Estimates, from a fitted model

For each compound: ML-estimated band-gap energy [electron-volts]; ML-estimated bulk modulus [GPa]
ZnPbO2 2.62, 66
SiC0.96N0.04 2.65, 209
Ge0.03Te0.99Pb0.97S0.01 0.31, 40.8
CuHo3GeSe7 1.82, 64
HgCs2Si3Se8 2.42, 18.1
Hg4CsAs3 0.59, 26.5
SrTeS2O9 4.44, 43.3
ordered Cd0.5Hg0.5S 1.60, 56
Ga13Ce3S24 2.61, 48.0
Er2S4.85Se0.15 2.11, 76
Rb3Sc3P4S16 [P-1] 2.43, 22.1
Co0.3Fe0.7AgS2 0.70, 62
NaB6As 2.56, 107
Co3Cr3K6B4S18 1.65, 30.4
Pd3Ce4Rb2S10 1.27, 45.3
Sr2SiO2S2 4.41, 60